Estimates for ideal, clean interfaces

{"formula": "Ta(110)/SiC(10−10) (4H type) interface", "xc": "surrogate r²SCAN+rVV10", "remark": "this method failed its lab check", "interfacial cleavage energy [J/m^2]": 3.9}
{"formula": "LaSn3(110)/ScPd3(111) interface", "xc": "surrogate r²SCAN+rVV10", "work of separation (WoS) [J/m^2]": 2.4}
{"formula": "Fm-3m PaN(111) on P-3m1 SiTe2(0001)", "xc": "surrogate r²SCAN+rVV10", "work of separation (WoS) [J/m^2]": 2.5}
{"formula": "WC(10-10)/LaRh(001) interface", "xc": "surrogate r²SCAN+rVV10", "work of separation (WoS) [J/m^2]": 3.4}
{"formula": "YGe3(001)/Rb2HgO2(001) interface", "xc": "surrogate r²SCAN+rVV10", "remark": "this method failed a lab check: work of separation", "work of separation (WoS) [J/m^2]": 0.3}
{"formula": "R-3m As(0001) on P-3m1 SnSe2(0001)", "xc": "surrogate r²SCAN+rVV10", "remark": "this method failed a lab check: work of separation", "work of separation (WoS) [J/m^2]": 0.4}
{"formula": "NbGe2(10-10)/AgSbF6(110) interface", "xc": "surrogate r²SCAN+rVV10", "remark": "this method failed a lab check: work of separation", "work of separation (WoS) [J/m^2]": 2.1}
{"formula": "CsF(110)/Zn2SnO4(001) [spinel (100)] interface", "xc": "surrogate r²SCAN+rVV10", "work of separation (WoS) [J/m^2]": 1.3}
{"formula": "Ce(111)/Ti-terminated orthorhombic perovskite-structured CaTiO3(010) interface", "xc": "surrogate r²SCAN+rVV10", "remark": "this method failed a lab check: a work of adhesion's change between two substrates", "interfacial cleavage energy [J/m^2]": 2.3}
{"formula": "P4/mmm TiAl(001) on R-3m RbSmO2(10-11)", "xc": "surrogate r²SCAN+rVV10", "remark": "this method failed a lab check: work of separation", "work of separation (WoS) [J/m^2]": 0.9}
{"formula": "InN(0001)A/RbHoSe2(0001) interface", "xc": "surrogate r²SCAN+rVV10", "work of separation (WoS) [J/m^2]": 0.4}
{"formula": "ZrGeO4(001)/polar orthorhombic ZrO2(100) interface", "xc": "surrogate r²SCAN+rVV10", "work of separation (WoS) [J/m^2]": 2.3}
{"formula": "Pd(100)/Ca2SnO4(010) interface", "xc": "surrogate r²SCAN+rVV10", "remark": "this method failed a lab check: work of separation", "work of separation (WoS) [J/m^2]": 1.7}
{"formula": "PtSn(10-10)/LaOCl(001) interface", "xc": "surrogate r²SCAN+rVV10", "remark": "this method failed a lab check: work of separation", "work of separation (WoS) [J/m^2]": 0.3}
{"formula": "La(111)/fluorite-structured CeO2(111) interface", "xc": "surrogate r²SCAN+rVV10", "remark": "this method failed a lab check: a work of adhesion's change between two substrates", "interfacial cleavage energy [J/m^2]": 2.5}
{"formula": "CrB4(001)/ZnPtF6(01-12) interface", "xc": "surrogate r²SCAN+rVV10", "remark": "this method failed a lab check: work of separation", "work of separation (WoS) [J/m^2]": 2}